According to ML-r²SCAN with HSE06 band edges, a Hᵢ center in Zn₃TeS₂ (space group Cc) (under the most favorable growth conditions for the defect) (remark: further charges may be stable) has a formation energy with the Fermi level at midgap of 2.06 eV.

At the ML-r²SCAN+rVV10 with HSE06 band edges level, a Cu_Zn center in Tl₂ZnIn₃AsSe₅ (space group R3m) (under the most favorable growth conditions for the defect) (remark: further charges may be stable) shows a formation energy with the Fermi level at midgap of 0.10 eV.

At the ML model of the study of a defect (r²SCAN+rVV10, against HSE06's band edges) level, a Sn_Ca center in ordered Sr₀.₂₅Ca₀.₇₅Se (space group P-3m1) (remark: further charges may be stable) shows an E_form (mid-gap Fermi level, growth conditions favoring the defect) of 0.94 eV.

According to ML-r²SCAN with HSE06 band edges, a Ta_V center in AlV₃O₉ (space group C2/c) (under the most favorable growth conditions for the defect) (remark: further charges may be stable) has a formation energy with the Fermi level at midgap of 1.06 eV.

According to ML-r²SCAN+rVV10 with HSE06 band edges, a Sn_Bi center in Bi₂SSe₂ (space group R-3m) (under the most favorable growth conditions for the defect) (remark: further charges may be stable) has a formation energy with the Fermi level at midgap of 0.26 eV.

At the ML model of the study of a defect (r²SCAN+rVV10, against HSE06's band edges) level, a Hᵢ center in ordered In₀.₈₇₅Al₀.₁₂₅As (space group F-43m) (remark: further charges may be stable) shows an E_form (mid-gap Fermi level, growth conditions favoring the defect) of 1.59 eV.

According to ML-r²SCAN with HSE06 band edges, a Pb_Bi center in NaMnBi (space group P4/nmm) (under the most favorable growth conditions for the defect) (remark: further charges may be stable) has a formation energy with the Fermi level at midgap of 0.15 eV.

At the ML model of the study of a defect (r²SCAN, against HSE06's band edges) level, interstitial Mg in SrCa2SnTe4 (space group I4/mmm) (remark: further charges may be stable) shows an E_form (mid-gap Fermi level, growth conditions favoring the defect) of 1.80 eV.

At the ML-r²SCAN+rVV10 with HSE06 band edges level, a V_O center in CsDyO₄ (space group P4/nbm) (under the most favorable growth conditions for the defect) (remark: further charges may be stable) shows a formation energy with the Fermi level at midgap of 0.71 eV.

According to an ML model of the study of a defect (r²SCAN+rVV10, against HSE06's band edges), a P_S center in LiCuGa₂S₄ (space group I-4) (remark: further charges may be stable) has an E_form (mid-gap Fermi level, growth conditions favoring the defect) of 0.91 eV.

At the ML model of the study of a defect (r²SCAN+rVV10, against HSE06's band edges) level, a Ti_Cd center in Cd₂HgTe₃ (space group Cc) (remark: further charges may be stable) shows an E_form (mid-gap Fermi level, growth conditions favoring the defect) of 1.11 eV.

According to ML-r²SCAN with HSE06 band edges, a V_S center in Mg₂Sc₂Cu₄Sn₃S₁₂ (space group P-1) (under the most favorable growth conditions for the defect) (remark: further charges may be stable) has a formation energy with the Fermi level at midgap of 1.73 eV.

According to ML-r²SCAN+rVV10 with HSE06 band edges, a F_Se center in Ge₄Se₉ (space group Pca2₁) (under the most favorable growth conditions for the defect) (remark: further charges may be stable) has a formation energy with the Fermi level at midgap of 1.32 eV.

At the ML-r²SCAN+rVV10 with HSE06 band edges level, F on S's site in TlSmS2 (space group R-3m) (in the growth that favours it most) (remark: further charges may be stable) shows a formation energy with the Fermi level at midgap of 1.33 eV.

According to an ML model of the study of a defect (r²SCAN, against HSE06's band edges), a Fe_B center in boron nitride (space group F-43m) (remark: further charges may be stable) has an E_form (mid-gap Fermi level, growth conditions favoring the defect) of 5.43 eV.

At the ML model of the study of a defect (r²SCAN, against HSE06's band edges) level, a Hᵢ center in La₃YO₆ (space group R-3) (remark: further charges may be stable) shows an E_form (mid-gap Fermi level, growth conditions favoring the defect) of 0.80 eV.

At the ML-r²SCAN+rVV10 with HSE06 band edges level, a Tb_Ba center in Ba₂GeTe₅ (space group Cm) (under the most favorable growth conditions for the defect) (remark: further charges may be stable) shows a formation energy with the Fermi level at midgap of 1.05 eV.

According to an ML model of the study of a defect (r²SCAN, against HSE06's band edges), a P_Si center in silicon carbide (space group P6₃mc) (remark: further charges may be stable) has an E_form (mid-gap Fermi level, growth conditions favoring the defect) of 0.05 eV.

According to ML-r²SCAN with HSE06 band edges, an Oᵢ center in Cs₂Bi₂(SeO₃)₃F₂ (space group Cm) (under the most favorable growth conditions for the defect) (remark: further charges may be stable) has a formation energy with the Fermi level at midgap of 0.95 eV.

According to ML-r²SCAN with HSE06 band edges, a N_O center in barylite-1O (BaBe₂Si₂O₇) (under the most favorable growth conditions for the defect) (remark: further charges may be stable) has a formation energy with the Fermi level at midgap of 1.08 eV.

According to ML-r²SCAN with HSE06 band edges, a C_As center in icosahedral boron arsenide (B₆As) (under the most favorable growth conditions for the defect) (remark: further charges may be stable) has a formation energy with the Fermi level at midgap of 1.13 eV.

At the ML model of the study of a defect (r²SCAN, against HSE06's band edges) level, Te on I's site in Al2NI2Cl (space group I-42d) (remark: further charges may be stable) shows an E_form (mid-gap Fermi level, growth conditions favoring the defect) of 1.07 eV.

According to an ML model of the study of a defect (r²SCAN, against HSE06's band edges, with one trapped carrier's self-interaction removed), a Li_Be center in MgBeTe₂ (space group Pna2₁) (remark: further charges may be stable) has an E_form (mid-gap Fermi level, growth conditions favoring the defect) of -0.26 eV.

At the ML-r²SCAN+rVV10 with HSE06 band edges level, a Zn_Cd center in Zn₃Cd₂Hg₄Te₉ (space group Cmc2₁) (under the most favorable growth conditions for the defect) (remark: further charges may be stable) shows a formation energy with the Fermi level at midgap of -0.03 eV.

At the ML model of the study of a defect (r²SCAN, against HSE06's band edges) level, a Cuᵢ center in ordered ZnSn₀.₅Si₀.₅As₂ (space group I-4) (remark: further charges may be stable) shows an E_form (mid-gap Fermi level, growth conditions favoring the defect) of 1.34 eV.

At the ML-r²SCAN with HSE06 band edges level, a N_O center in BaMgTe₂O₇ (space group Ama2) (under the most favorable growth conditions for the defect) (remark: further charges may be stable) shows a formation energy with the Fermi level at midgap of 3.93 eV.

According to ML-r²SCAN+rVV10 with HSE06 band edges, Al on Hf's site in Tl2HfSe3 (space group P21/m) (in the growth that favours it most) (remark: further charges may be stable) has a formation energy with the Fermi level at midgap of 0.10 eV.

At the ML-r²SCAN with HSE06 band edges level, a Ho_La center in La₂ZnZrO₆ (space group P2₁/c) (under the most favorable growth conditions for the defect) (remark: further charges may be stable) shows a formation energy with the Fermi level at midgap of 0.60 eV.

According to ML-r²SCAN with HSE06 band edges, a Te_Se center in ordered CaSe₀.₂Te₀.₈ (space group C2/m) (under the most favorable growth conditions for the defect) (remark: further charges may be stable) has a formation energy with the Fermi level at midgap of -0.10 eV.

At the ML model of the study of a defect (r²SCAN+rVV10, against HSE06's band edges) level, a Ge_Te center in calcium telluride (space group F-43m) (remark: further charges may be stable) shows an E_form (mid-gap Fermi level, growth conditions favoring the defect) of 2.70 eV.

At the ML-r²SCAN with HSE06 band edges level, a Hᵢ center in SrHfN₂ (space group R-3m) (under the most favorable growth conditions for the defect) (remark: further charges may be stable) shows a formation energy with the Fermi level at midgap of 0.55 eV.

According to an ML model of the study of a defect (r²SCAN, against HSE06's band edges), a Ti_P center in ordered In₀.₇₅Al₀.₂₅P (space group P-43m) (remark: further charges may be stable) has an E_form (mid-gap Fermi level, growth conditions favoring the defect) of 3.04 eV.